SrZrV3Cr2O12 (C2, monoclinic) by ML-r2SCAN+U → largest spin moment within a sphere 2.53 μB
La2RhZr4 (I4/mmm, tetragonal) by ML-r2SCAN → absorption of a small sphere in water (700 to 1350 nm) 4.31 μm²/μm³
ZnRh5Ga4 (P4/mmm, tetragonal) by ML-r2SCAN → bulk over shear modulus 2.29
Ca2CrNi5SbO14 (Pm, monoclinic) by ML-HSE06 → refractive index 2.46
WOS (P213, cubic) by ML-r2SCAN → largest longitudinal e 0.31 C/m²
V2Ru5GaB2 (P4/mbm, tetragonal) by ML-r2SCAN → highest plasma frequency 4.45 eV
KNH2SO3 (Pbcm, orthorhombic) by ML-r2SCAN shifted to the HSE06 gap → efficiency of an ideal solar cell 0.5 μm thick by direct absorption 0.0 %
CdSe (R3m, rhombohedral), T = 300 K by ML-r2SCAN → tunnelling percent of conductivity 1.9
Mg15Cr6Ni26Pt3 (P4/mmm, tetragonal) by ML-r2SCAN → elastic constant (C13) 107 GPa
C3H12F3N (Pnma, orthorhombic) by ML-r2SCAN + SOC → r2SCAN gap with the coupling 8.15 eV
MgBeSn2P4 (I-4, tetragonal), H interstitial (H_i), in the growth environment that most promotes this defect by ML-r2SCAN with HSE06 band edges (remark: further charges may be stable) → formation energy with Fermi level at valence band top (charge -1) 3.22 eV
monoclinic Te2O5(001) on a cubic CdTe(110) substrate by ML-r2SCAN+rVV10 → shortest distance across 2.22 Å
Hf2MgPbCl12 (R3c, rhombohedral) by ML-r2SCAN+rVV10 shifted to the HSE06 gap → birefringence at long wavelengths 0.0161
SrHfWO6 (P42nm, tetragonal) by ML-r2SCAN → ionic permittivity 25.4
Ba3GeTiSe7 (I4mm) by ML-r2SCAN+U → Poisson ratio 0.269
CaCdFeTaO6 (R3, rhombohedral) by ML-r2SCAN+U shifted to the HSE06 gap → efficiency of an ideal solar cell 0.5 μm thick by direct absorption 0.2 %
Sc4InPdCu2 (R-3m, rhombohedral) by ML-r2SCAN → interband ε2 (3 eV) 8.9
ZrSr (P-4m2, tetragonal) by ML-r2SCAN+rVV10 → daylight through a 10 nm film 31.8 %
NiPdCuPb (F-43m, cubic) by ML-r2SCAN → absorption of a small sphere in water (700 to 1350 nm) 7.05 μm²/μm³
Rh2Al5 (P63/mmc, hexagonal), neutral vacancy on the Al sublattice (VAl), Al-rich growth conditions by ML-r2SCAN → unrelaxed formation energy 2.48 eV
Sc2CoRh9 (P4/mmm, tetragonal) by ML-r2SCAN → formation energy with spin-orbit coupling -0.42 eV/atom
CsAc3Sb2Te2 (R-3m, rhombohedral) by ML-r2SCAN and r2SCAN+rVV10 → electronic polarisability 55.3 Å³ per formula unit
SrBe2Si2O7 (P21/c) by ML-r2SCAN → r2SCAN gap without the coupling 6.39 eV
Na2Au2Te7 (P-1, triclinic) by ML-r2SCAN+rVV10 → formation energy with spin-orbit coupling -0.30 eV/atom